Estimates, from a fitted model

# ML-estimated formation enthalpy [eV/atom]; ML-estimated thermal conductivity [W/(cm K)]; ML-estimated bulk modulus B [gigapascals]; ML-estimated polycrystalline shear modulus [GPa]; ML-estimated melting point [K]
HfIn | -0.30 0.260 101 59 1900
Mn₃Sb₂ | -0.16 0.0277 43.3 24.6 1200
Mo2.06S2.4O0.6 (P21/m) | -0.95 0.0446 103 56 1500
Be₂SiWO₇ | -2.73 0.0493 106 62 1600
TiB₄ (#62) | -0.60 0.51 237 205 2700
K₂IrS₃ | -0.91 0.0239 35.5 18.7 1100
Os₀.₁Ir₀.₉O₂ (#136) | -0.87 0.64 294 94 1800
Li₃Sn₂ | -0.37 0.195 32.0 19.3 900
SbIr | -0.33 0.283 172 67 1800
Li₂CS₃ | -0.74 0.0237 17.8 8.4 690
Mo0.96Ni0.04 | 0.01 0.73 265 113 2600
EuSBr | -2.14 0.0171 36.6 18.3 1300
GaF₄ (#14) | -2.46 0.058 37.3 31.9 640
Rb₂Br₆Pt | -1.19 0.0065 13.9 7.0 800
Al(KO)₃ | -2.32 0.0171 48.8 19.1 1200
K2AlH5 | -0.30 0.0318 20.9 14.6 800
Ag₃Ge | 0.03 0.476 98 28.1 920
FeSb | -0.08 0.056 84 57 1300
BiH₃ (#147) | 0.27 0.0372 12.6 7.1 320
NbAl₀.₆₃Cu₁.₃₇ | -0.23 0.162 162 76 1500
La₀.₇B₀.₃N | -1.54 0.0336 121 57 1900
Ag2TeMo3O12 | -1.55 0.0099 57 21.3 950
MnBr | -0.84 0.0243 23.1 12.3 1000
Rb2PtC3Br18 | -0.44 0.0059 9.0 4.69 430